Predictions of a model fitted to DFT for possibly hypothetical materials

ML-HSE06 run on Zn2SrAs2 in I4/mmm finished: high-frequency dielectric constant = 11.1
ML-r²SCANh run on Ti2AlO6 in Pm finished: high-frequency dielectric constant = 5.01
ML-r²SCAN run on Ta3Sr2SbO12 in P1 finished: high-frequency dielectric constant ε_∞ (r2SCAN) = 4.10
ML-HSE06 run on VCoO4 in Pnma finished: high-frequency dielectric constant = 5.55
ML-r²SCAN+U+rVV10 and HSE06 run on Ba2MnF4 in C2/m finished: high-frequency dielectric constant = 2.81
ML-HSE06 run on Cu3LaS10 in Cm finished: high-frequency dielectric constant = 6.50
ML-HSE06, on the structure from r²SCAN run on KSbP2O7 in C2 finished: optical dielectric constant ε_∞ calculated with HSE06 = 2.83
ML-HSE06 run on Rh2Ag2MgCaF12 in P-1 finished: high-frequency dielectric constant = 2.56
ML-r²SCAN and HSE06 run on EuOF in R-3m finished: high-frequency dielectric constant = 3.32
ML-r²SCAN+U and HSE06 run on SnNi2PbO6 in R3 finished: high-frequency dielectric constant = 5.06
ML-HSE06, on the structure from r²SCAN run on RuRbO3 in P6_3/mmc finished: high-frequency dielectric constant = 6.99
ML-r²SCAN run on Er2OSe2 in P2_1/c finished: high-frequency dielectric constant ε_∞ (r2SCAN) = 6.48
ML-r²SCANh run on Ba4P2O9 in P-6 finished: high-frequency dielectric constant = 2.88
ML-r²SCAN run on AgCdAlMgS4 in R3 finished: high-frequency dielectric constant ε_∞ (r2SCAN) = 4.84
ML-HSE06 run on FeNiS4 in P2_1/c finished: high-frequency dielectric constant = 10.4
ML-r²SCAN run on Pb4SiSe6 in Cc finished: high-frequency dielectric constant ε_∞ (r2SCAN) = 9.6
ML-r²SCAN run on C18H26CuN4O4 in P-1 finished: high-frequency dielectric constant = 2.80
ML-r²SCAN run on BaAs2O6 in Cmmm finished: high-frequency dielectric constant = 3.58
ML-r²SCAN run on Bi2Ba5O2 in Ima2 finished: high-frequency dielectric constant ε_∞ (r2SCAN) = 7.44
ML-r²SCAN run on SnAg2SiS4 in Pmn2_1 finished: high-frequency dielectric constant = 7.40
ML-HSE06 run on RbSbB2O6 in Cc finished: high-frequency dielectric constant = 2.71
ML-HSE06 run on Bi3CrV4O13 in Pc finished: high-frequency dielectric constant = 6.30
ML-r²SCAN+rVV10 and HSE06 run on C6H18Cl2N2O2Zn in P2_1 finished: high-frequency dielectric constant = 2.40
ML-HSE06 run on In3Zn2Mg6AsN10 in P-1 finished: high-frequency dielectric constant = 5.57